Properties predicted by machine learning for possibly hypothetical materials (not first-principles results):

| formula | space group | case | method | remark | result |
|---|---|---|---|---|---|
| MgRhIrSi | F$\bar{4}$3m | - | ML-r²SCAN, quasi-harmonic to first order | - | mean linear thermal expansion coefficient at 300 K from r2SCAN 10.4 ppm/K |
| Sc$_3$B$_5$Bi | P$\bar{6}$m2 | (11$\bar{2}$0) surface | ML-r²SCAN | - | E$_{vac}$ − E$_F$ 3.64 eV |
| Ba$_2$Rh$_4$Si$_5$ | Cmcm | - | ML-r²SCAN | - | Drude plasma energy ħΩ_p 2.08 eV |
| Rb2(H3PO4)(SeO4) | Pc | - | ML-r²SCAN | - | effective mass of electrons 0.66 m_e |
| non-crystalline 91Ta$_2$O$_5$-9Ga$_2$O$_3$ (mol%) | - | - | ML-r²SCAN+rVV10 | a learned potential made the glass | mass density 7.27 g cm⁻³ |
| MoN/GaSb(001) Schottky contact | - | - | ML-r²SCAN | - | interface energy per unit area -2.38 J/m² |
| CoPTe | P2$_1$/c | - | ML-r²SCAN | - | hole mass 0.34 m_e |
| fcc Cu | - | isolated Pt solute atom | ML-r²SCAN | - | ΔH$_{sol}$ (elemental solute reference) -0.59 eV |
| Ag(111)/SiC(110) (F$\bar{4}$3m) contact | - | - | ML-r²SCAN+rVV10 with HSE06 band edges | this method failed a lab check | Schottky barrier Φ$_n$ 0.63 eV |
| MgWO$_4$ | P2/c | substitutional Cl on the O site | ML-r²SCAN with HSE06 band edges | further charges may be stable | acceptor level (0/1-) above E$_v$ 4.37 eV |
| CsRbY$_2$Po$_2$S$_2$ | R3m | - | ML-r²SCAN+rVV10 | - | hole mass 0.55 m_e |
| CdSnS$_2$ | P3m1 | - | ML-DD-RSH-CAM with spin-orbit coupling | - | predicted band gap E$_g$ 1.85 eV |
| RuO$_2$(110) with a CuZn(110) overlayer | - | - | ML-r²SCAN+rVV10 | this method failed a lab check | ideal work of separation (W$_{sep}$) 1.99 J/m² |
| LuBiTe$_3$ homobilayer | - | - | ML-r²SCAN+rVV10 | this method failed a lab check | interfacial work of separation 0.283 J/m² |
| SrSi$_2$ | I4$_1$/amd | (105) surface | ML-r²SCAN | - | r2SCAN-calculated adsorption energy E$_{ads}$ for OOH 1.69 eV |
| Mg$_4$Sc$_6$Ag$_4$MoPt$_6$ | R$\bar{3}$m | - | ML-r²SCAN | - | predicted band gap E$_g$ 0.00 eV |
| Pt$_2$Pd$_2$Bi | P4/mbm | neutral Pd vacancy, Pd-rich growth conditions | ML-r²SCAN | - | formation energy E$_f$ 0.28 eV |
| Na$_5$Co$_2$Se$_4$Br | I4mm | - | ML-HSE06 | - | predicted band gap E$_g$ 2.76 eV |
| Cs$_4$Pa$_3$UO$_{12}$ | Im$\bar{3}$m | - | ML-r²SCAN | - | effective mass of electrons 14.6 m_e |
| UHPdBr | R3m | - | ML-r²SCAN+rVV10 | - | E$_f$ -0.82 eV/atom |
| amorphous Ge47Sb19Te34 | - | - | ML-r²SCAN+D3 | a learned potential made the glass | energy of formation (E$_{form}$) 0.05 eV/atom |
| non-crystalline 89SiO$_2$-4.7Al$_2$O$_3$-6.3TiO$_2$ (mol%) | - | - | ML-r²SCAN | a learned potential made the glass | predicted E$_{gap}$ (incl. tail states) 3.67 eV |
| Zr$_2$Ga | Pnma | (101) surface | ML-r²SCAN | - | surface energy γ 1.76 J/m² |
| RbRaYWO6 | F-43m | at 300 K | ML-r²SCAN | - | isotopically pure lattice thermal conductivity 4.6 W/mK |
| PtSi on GaN(000-1) | - | - | ML-r²SCAN | - | interface energy per unit area 1.09 J/m² |
| Sr2Au2Sc | C2/c | - | ML-r²SCAN | - | Drude plasma energy ħΩ_p 2.24 eV |
| Te$_8$P$_{12}$Ru$_5$S$_{20}$ | P$\bar{3}$ | S vacancy | ML-HSE06 | further charges may be stable | donor level (1+/0) above E$_v$ 0.35 eV |
| Cs$_2$Hf$_3$Te$_7$ | P6$_3$/m | (0001) surface | ML-r²SCAN+rVV10 | - | ionisation energy 2.23 eV |
| Sr$_3$Ge$_2$As$_4$ | P$\bar{1}$ | As-on-Sr antisite defect, at the defect's most favorable μ limit | ML-r²SCAN+rVV10 with HSE06 band edges | further charges may be stable | defect formation energy E^f for a mid-gap Fermi level 1.84 eV |
| Ba$_3$P$_2$O$_8$(0001) with a BiTaO$_4$(110) overlayer | - | - | ML-r²SCAN+rVV10 with HSE06 band edges | - | valence band offset E$_v$(film) − E$_v$(substrate) -0.61 eV |
| SrTi$_2$RuSb | P4/nmm | - | ML-r²SCAN | - | predicted band gap E$_g$ 0.00 eV |
| non-crystalline Si$_{0.64}$Zr$_{0.36}$O$_{0.918}$N$_{0.721}$ | - | - | ML-r²SCAN+rVV10 | a learned potential made the glass | E-modulus 137 GPa |